Surrogate-model predictions

NiSi2(111) on SiO2(101) [P41212] | estimated r2SCAN+rVV10 (remark: this method failed a lab check: work of separation) | W_sep 2.1 J/m^2
PtAl(111) on SiO2(001) [P41212] | estimated r2SCAN+rVV10 (remark: this method failed a lab check: work of separation) | W_sep 2.1 J/m^2
Pt(100) on InP(111)A | estimated r2SCAN+rVV10 (remark: this method failed a lab check: work of separation) | W_sep 3.3 J/m^2
Li(100) on TmMg(100) | estimated r2SCAN+rVV10 | W_sep 1.5 J/m^2
bcc W(110) on Ru2B3(10-11) | estimated r2SCAN+rVV10 | W_sep 5.5 J/m^2
Rh(001) bonded to HfC(110) | estimated r2SCAN+rVV10 (remark: this method has passed no lab check, and failed one on pairs that react) | W_sep 5.4 J/m^2
Al(111) on SbI3(10-11) | estimated r2SCAN+rVV10 (remark: this method failed a lab check: work of separation) | W_sep 0.7 J/m^2
P-6m2 TaN(10-11) on Fm-3m KF(100) | estimated r2SCAN+rVV10 (remark: this method failed a lab check: work of separation) | W_sep 0.8 J/m^2
HfGe2(021) on PtSn(10-10) | estimated r2SCAN+rVV10 | W_sep 1.5 J/m^2
LiTl(110) on hexagonal Co(0001) | estimated r2SCAN+rVV10 | W_sep 2.2 J/m^2
W5Si3(110) on Ir(111) | estimated r2SCAN+rVV10 | W_sep 5.5 J/m^2
Ni3B(001) on MgBr2(0001) | estimated r2SCAN+rVV10 (remark: this method failed a lab check: work of separation) | W_sep 0.4 J/m^2
Nb3Si(100) on Fe2B(001) | estimated r2SCAN+rVV10 | W_sep 4.6 J/m^2
YIr2(110) on AlSb(110) | estimated r2SCAN+rVV10 (remark: this method failed a lab check: work of separation) | W_sep 2.9 J/m^2
Pm-3m MgAg(100) on P6/mmm CoSn(10-10) | estimated r2SCAN+rVV10 | W_sep 2.1 J/m^2
YCu5(10-10) on hexagonal C(0001) | estimated r2SCAN+rVV10 | W_sep 0.9 J/m^2